README: all listed values are machine-learned estimates of what the stated method would give and should not be cited as calculations or measurements. Some random noise has been added.

The surrogate DFT-r2SCAN number for the interfacial segregation energy of interstitial vanadium at the junction of PdSi (MnP type) and Si(110) (remark: an idealized interface) is -1.8 eV.
Surrogate DFT-r2SCAN | Al substituting for Si at the interface of Pt2Si (ThH2 type) on Si(111) (remark: an idealized interface) | segregation energy (dopant energy at the best interface site minus that inside the semiconductor) | about -0.7 eV
For interstitial Zn placed at the a-HfO2-on-Si3Ge(001) interface (remark: an idealized interface; a learned potential made the glass), surrogate DFT-r2SCAN gives the bulk-to-interface segregation energy as about -2.1 eV.
The predicted bulk-to-interface transfer energy (dopant energy at the best interface site minus that in the semiconductor) for an interface between TiB (relaxed from COD 9008946) and Si(110) containing the Zr interstitial (remark: an idealized interface), using surrogate DFT-r2SCAN, is about -2.0 eV.
Evaluating the minimum segregation energy (interface minus semiconductor interior, at the most favourable site) for the C interstitial at the interface of Er5Si3 (Mn5Si3 type) on Si(111) (remark: an idealized interface) with surrogate DFT-r2SCAN gives -3.2 eV.
Estimated dopant segregation energy for substitutional P at the buried interface of Al-covered Ge(100) (remark: an idealized interface) (surrogate DFT-r2SCAN): -1.59 eV.
For an interface between a-Hf0.7Al0.3O1.59N0.18 and SiGe(100) containing one Bi atom in place of a host Si atom (remark: an idealized interface; a learned potential made the glass), the surrogate DFT-r2SCAN interface segregation energy (lowest-energy interface site minus semiconductor bulk site) is -0.29 eV.
The surrogate DFT-r2SCAN interfacial dopant segregation energy for a single Al interstitial at the interface of Ge(100) with an overlayer of PdSi (MnP type) (remark: an idealized interface) is about -3.7 eV.
Surrogate DFT-r2SCAN predicts the interfacial dopant segregation energy for P substituting for Ge at the interface that Ge(100) forms with VNi2 (remark: an idealized interface) to be -1.9 eV.
The predicted segregation energy (final minus initial energy as the dopant leaves the semiconductor interior for the best interface site) for interstitial Zr at the interface between a-SiO1.22N0.52 and Si(100) (remark: an idealized interface; a learned potential made the glass), using surrogate DFT-r2SCAN, is about -0.3 eV.
In surrogate DFT-r2SCAN, the interface segregation energy (lowest-energy interface site minus semiconductor bulk site) associated with interstitial Pt at the interface of Ge(110) with an overlayer of ErSi (CrB type) (remark: an idealized interface) is -2.43 eV.
Property: segregation energy (final minus initial energy as the dopant leaves the semiconductor interior for the best interface site); system: a single Mo interstitial located at the Si(100)/a-Al2Ti2O7 boundary (remark: an idealized interface; a learned potential made the glass); surrogate DFT-r2SCAN value: about -0.3 eV.
In this work, the solute segregation energy (energy with the dopant at its preferred interface site less that with it in the semiconductor) for Te substituting for Si at the buried interface of Y2Au-covered Si(100) (remark: an idealized interface) at the surrogate DFT-r2SCAN level is -3.8 eV.
Turning to the P_Ge substitutional defect at the boundary between Ge(100) and a film of SrSi (remark: an idealized interface), the surrogate DFT-r2SCAN dopant segregation energy amounts to -1.8 eV.
We consider the LaSn3/Si(110) heterointerface hosting one Hf atom in an interstitial position (remark: an idealized interface), for which the surrogate DFT-r2SCAN segregation energy (best interface site versus semiconductor bulk, negative values favour pile-up) is -1.7 eV.
